A fitted model's guesses for known or invented materials

When Co5RhGa6 (space group Cmmm) is calculated with ML-DFT (r2SCAN), the ρ(300 K) is 8.0 μΩ cm. We ran ML-DFT (r2SCAN) on SmNiZn2 (space group Cmcm, No. 63) and found that its ρ(300 K) is 33.1 μΩ cm. We ran ML-DFT (r2SCAN) on La2YInN (space group P4/mmm, No. 123) and found that its ρ(300 K) is 41.3 μΩ cm. When V3Al2N (space group P4_132, No. 213) is calculated with ML-DFT (r2SCAN), the ρ(300 K) is 84 μΩ cm. We ran ML-DFT (r2SCAN) on ScNiSi3 (space group Cmmm, No. 65) and found that its ρ(300 K) is 23.5 μΩ cm. We ran ML-DFT (r2SCAN) on Cu3Ga (space group Pm-3m, No. 221) and found that its ρ(300 K) is 4.7 μΩ cm. When YSe (space group P6_3/mmc, No. 194) is calculated with ML-DFT-PBEsol, the ρ(300 K) is 49 μΩ cm. We ran ML-DFT-PBEsol on Hf4Sc3AlGa16 (space group P-4m2) and found that its ρ(300 K) is 20.2 μΩ cm. We ran ML-PBEsol + spin-orbit coupling on MAX-phase Zr2GaC and found that its ρ(300 K) is 23.0 μΩ cm. When Sr2Au2Bi (space group P4/mbm) is calculated with ML-DFT-PBEsol, the ρ(300 K) is 37.5 μΩ cm. We ran ML-DFT (r2SCAN) on Bi3ON (space group R3c, No. 161) and found that its ρ(300 K) is 83 μΩ cm. When Sc3BiSb2 (space group P6_3/mmc, No. 194) is calculated with ML-DFT (r2SCAN), the ρ(300 K) is 27.0 μΩ cm. When La2Nb5Mo4 (space group C2/m, No. 12) is calculated with ML-DFT (r2SCAN), the ρ(300 K) is 77 μΩ cm. When Ni3In2Ga (space group P-6m2, No. 187) is calculated with ML-DFT (r2SCAN), the ρ(300 K) is 7.4 μΩ cm. When HoLuTcH6 (space group F-43m, No. 216) is calculated with ML-DFT (r2SCAN), the ρ(300 K) is 47 μΩ cm. When Ti5Co5Pd3Rh3 (space group Pm) is calculated with ML-DFT-PBEsol, the ρ(300 K) is 47 μΩ cm. When GdRu3 (space group P6_3/mmc, No. 194) is calculated with ML-DFT (r2SCAN), the ρ(300 K) is 64 μΩ cm. We ran ML-DFT-PBEsol on Zn3In2Ni5 (space group I422, No. 97) and found that its ρ(300 K) is 9.3 μΩ cm. When Rh4Ir7Si6 (space group Im-3m) is calculated with ML-DFT-PBEsol, the ρ(300 K) is 50 μΩ cm. When Ba2SrMg13Ga8 (space group P-6m2, No. 187) is calculated with ML-DFT (r2SCAN), the ρ(300 K) is 50 μΩ cm. We ran ML-DFT-PBEsol on SrLaNi2O6 (space group Fm-3m, No. 225) and found that its ρ(300 K) is 23.6 μΩ cm. We ran ML-DFT-PBEsol on Mg6Sc13As3Se3S9 (space group C2) and found that its ρ(300 K) is 43.3 μΩ cm. We ran ML-DFT (r2SCAN) on Mn5In3Pd15RhAu8 (space group P3m1) and found that its ρ(300 K) is 11.7 μΩ cm. When Cu3GaSe4 (space group I-42m, No. 121) is calculated with ML-DFT (r2SCAN), the ρ(300 K) is 33.4 μΩ cm. When SrLa3Zr6Ta2Ni2 (space group Pmm2) is calculated with ML-DFT (r2SCAN), the ρ(300 K) is 119 μΩ cm. We ran ML-DFT (r2SCAN) on YIr5Mg2 (space group I4/mmm) and found that its ρ(300 K) is 36.6 μΩ cm. We ran ML-DFT (r2SCAN) on Si5Tc2Pd9 (space group P4/nmm, No. 129) and found that its ρ(300 K) is 43.0 μΩ cm. When Pt8Ga (space group I4/mmm, No. 139) is calculated with ML-DFT-PBEsol, the ρ(300 K) is 15.9 μΩ cm. We ran ML-DFT (r2SCAN) on HfCuAu (space group C2/m, No. 12) and found that its ρ(300 K) is 26.6 μΩ cm. We ran ML-DFT-PBEsol on CuNi14CoTh16N32 (space group I4, No. 79) and found that its ρ(300 K) is 60 μΩ cm. We ran ML-DFT (r2SCAN) on La2Ag3Al (space group Cm, No. 8) and found that its ρ(300 K) is 84 μΩ cm. When Er3ZrHg4 (space group Im-3m, No. 229) is calculated with ML-DFT (r2SCAN), the ρ(300 K) is 54 μΩ cm.